# Learned estimates of DFT results for real and hypothetical materials (not first-principles results)

We ran ML-r²SCAN+rVV10 on a (111) slab of Rb2TiSeS2 (Cmcm) and found that its ionization potential is 4.56 eV.
When monolayer MoS2 on V(110) is calculated with ML-r²SCAN+rVV10, the unrelaxed work of separation is 2.55 J/m².
We ran ML-r²SCAN with hybrid band edges on a-Hf0.9Zn0.1O1.9 on a GaN substrate (remark: a learned potential made the glass; this method failed a lab check) and found that its electron barrier is 1.80 eV.
We ran ML-DFT-r2SCAN on a crystalline IrNb gate electrode on a-HfSiO4 (remark: a learned potential made the glass; this method failed a lab check) and found that its effective work function is 4.48 eV.
When diffusion of interstitial Rb in rubidium lithium vanadium oxide Rb2LiVO4 (Cmc21) (ion charge: 1, path: the easiest) is calculated with ML-HSE06 on a learned potential's paths, the migration barrier is 0.12 eV.
We ran ML-r²SCAN+rVV10 on a (10-1) slab of CsK2YTm2S6 (P1) (from the bulk band edges) (remark: 4f levels left out) and found that its ionization potential is 4.74 eV.
When a (001) slab of intermetallic RhPdAl4 (P4/mmm) is calculated with ML-DFT-r2SCAN, the surface energy is 1.46 J/m2.
We ran ML-DD-RSH-CAM with spin-orbit coupling on Zn4P2BrCl (I-42m) and found that its estimated band gap is 3.15 eV.
When Ce4Zr8Te3Ru2N7 (P4/mmm) is calculated with ML-DFT-HSE06, the estimated band gap is 0.00 eV.
When the strontium niobium silver oxide Sr2NbAgO6 (C2/m) is calculated with ML-DFT-HSE06, the electronic permittivity is 5.62.
We ran ML-DFT-r2SCAN on a (111) slab of intermetallic MnTcTi4 (Cmmm) and found that its work function is 3.79 eV.
When the palladium tin oxide Pd3SnO8 (I-4) (temperature: 300) is calculated with ML-r²SCAN+rVV10, the mean lattice thermal conductivity with one isotope of each element at 300 K by the Boltzmann equation in r2SCAN is 29.2 W/(m K).
When a (001) slab of CuIn3P2Se2 (P-4m2) is calculated with ML-r²SCAN+rVV10, the ionization potential is 5.62 eV.
We ran ML-DFT-r2SCAN on the scandium nickel silicide Sc2NiSi (P21/m) and found that its plasma frequency is 1.86 eV.
We ran ML-DFT-HSE06 on a N_{In} center in indium aluminum nitride InAl2N3 (C2) (remark: further charges may be stable) and found that its transition level above valence band (+1/0) is 1.70 eV.
When a crystalline HfAlN2 gate electrode on a-HfSiO4, with 4.5 interfacial O atoms per nm² is calculated with ML-DFT-r2SCAN (remark: a learned potential made the glass; this method failed a lab check), the effective work function is 3.90 eV.
When the (10-1) surface of SrCr3Ni6O14 (P21) is calculated with ML-DFT-r2SCAN, the surface energy is 1.18 J/m2.
We ran ML-DFT-r2SCAN on the radium palladium fluoride RaPdF6 (R-3m) (remark: without LO-TO splitting) and found that its highest zone-center phonon is 592 cm-1.
When the nickel carbide Ni2C (R-3m) is calculated with ML-r²SCAN, quasi-harmonic to first order, the mean linear thermal expansion at 300 K by r2SCAN is 9.3 10⁻⁶/K.
When the junction between Al0.625Ga0.375As0.9375Sb0.0625 and Si, (001) orientation, at the in-plane lattice constant of Si0.96875Sn0.03125 is calculated with ML-HSE06 with spin–orbit coupling (remark: this method failed a lab check), the hole barrier from the first layer into the second is 0.26 eV.
We ran ML-r²SCAN, quasi-harmonic to first order on AlSb (F-43m) and found that its mean linear thermal expansion at 300 K by r2SCAN is 4.7 10⁻⁶/K.
When Te-Si-Se glass (10 at.% Si and 7 at.% Se, balance Te) is calculated with ML-DFT-HSE06 (remark: a learned potential made the glass), the estimated gap without tail states is 1.32 eV.
We ran ML-DFT-HSE06 on PAlCrO6 (Pm) and found that its electronic permittivity is 3.99.
When Sb-Ge-Ga glass (41 at.% Ge and 8 at.% Ga, balance Sb) is calculated with ML-DFT-HSE06 (remark: a learned potential made the glass), the estimated gap without tail states is 1.35 eV.